Estimated by a model fitted to DFT

orthorhombic InGaN2(100) [wurtzite (11-20)] grown on cubic PbS(110) | ML-estimated r2SCAN+rVV10 | ideal work of separation 0.9 J/m^2
tetragonal NbAs(103) grown on rhombohedral RbNdSe2(0001) | ML-estimated r2SCAN+rVV10 (remark: this method failed a lab check: work of separation) | ideal work of separation 0.4 J/m^2
interface between Ca(111) and Ca-ended CaSnO3(010) | ML-estimated r2SCAN+rVV10 (remark: this method failed a lab check: a work of adhesion's change between two substrates) | ideal work of separation 1.3 J/m^2
cubic YbHg(110) grown on cubic ZrRu(100) | ML-estimated r2SCAN+rVV10 | ideal work of separation 3.1 J/m^2
P-421m BaS3(001) on P4/mmm K2PdCl4(201) | ML-estimated r2SCAN+rVV10 | ideal work of separation 0.2 J/m^2
R-3m NaN3(11-20) on Pmn21 Cu2MgSiS4(010) | ML-estimated r2SCAN+rVV10 | ideal work of separation 0.3 J/m^2
Fd-3m LuIr2(110) on P-421m BaSe3(100) | ML-estimated r2SCAN+rVV10 (remark: this method failed a lab check: work of separation) | ideal work of separation 2.6 J/m^2
hexagonal LaCu2(10-10) grown on rhombohedral Bi2Te3(0001) | ML-estimated r2SCAN+rVV10 (remark: this method failed a lab check: work of separation) | ideal work of separation 2 J/m^2
cubic LaRu2(110) grown on rhombohedral LaAlO3(01-12) | ML-estimated r2SCAN+rVV10 (remark: this method failed a lab check: work of separation) | ideal work of separation 2 J/m^2
fluorite-type NiSi2(110) grown on fcc Pt(100) | ML-estimated r2SCAN+rVV10 | ideal work of separation 4.5 J/m^2
hexagonal TiB2(10-11) grown on hexagonal Nb2GaC(0001) | ML-estimated r2SCAN+rVV10 | ideal work of separation 4.8 J/m^2
rock-salt PaAs(100) grown on cubic YSe(100) | ML-estimated r2SCAN+rVV10 | ideal work of separation 1.9 J/m^2
AlB2-type YbSi2(10-11) grown on cubic CoSi2(111) | ML-estimated r2SCAN+rVV10 | ideal work of separation 2 J/m^2
I4/mmm Sr2ZnN2(110) on Fm-3m MgSe(100) | ML-estimated r2SCAN+rVV10 | ideal work of separation 0.7 J/m^2
C2/m CuAl(10-1) on Pm-3m TaIr3(100) | ML-estimated r2SCAN+rVV10 | ideal work of separation 5.3 J/m^2
cubic HfN(100) grown on tetragonal W5Si3(100) | ML-estimated r2SCAN+rVV10 | ideal work of separation 2 J/m^2
I-42d MgSiAs2(001) on I41/a BaWO4(001) | ML-estimated r2SCAN+rVV10 | ideal work of separation 0.9 J/m^2
Pnma ZrPtGe(001) on P63/mmc Zn(0001) | ML-estimated r2SCAN+rVV10 | ideal work of separation 2.2 J/m^2
orthorhombic CoB(001) grown on monoclinic Ni3Sn4(100) | ML-estimated r2SCAN+rVV10 | ideal work of separation 4 J/m^2
Pm-3m TmTl(100) on Fm-3m TaC(100) | ML-estimated r2SCAN+rVV10 | ideal work of separation 2.7 J/m^2
fcc Rh(111) grown on rutile IrO2(110) | ML-estimated r2SCAN+rVV10 | ideal work of separation 2.5 J/m^2
hexagonal TiSe(10-10) grown on cubic LaP(100) | ML-estimated r2SCAN+rVV10 (remark: this method failed a lab check: work of separation) | ideal work of separation 0.5 J/m^2
TaN(10-10) (P-6m2) grown on tetragonal TaO2(100) | ML-estimated r2SCAN+rVV10 | ideal work of separation 2.1 J/m^2
tetragonal Sn(101) grown on cubic HfN(100) | ML-estimated r2SCAN+rVV10 | ideal work of separation 1.6 J/m^2